Machine-learning estimates, not calculations

Within surrogate r2SCAN+rVV10, R-3m Th3N4(0001) on Pnma YCuS2(001) is found to have an interfacial work of separation of 0.85 J m-2.

hexagonal ZrB₂(0001) with a hexagonal Ti₂InN(0001) overlayer was studied in surrogate r2SCAN+rVV10, where its interfacial work of separation equals 7.95 J m-2.

Within surrogate r2SCAN+rVV10, P6222 TaGe2(10-10) on R-3c AlF3(11-20) (remark: this method failed a lab check: work of separation) is found to have an interfacial work of separation of 0.94 J m-2.

RuAl(110) on B-ended ScB2(0001) (aluminium diboride structure) was studied in surrogate r2SCAN+rVV10 (remark: this method has passed no lab check, and failed one on pairs that react), where its interfacial work of separation equals 5.12 J m-2.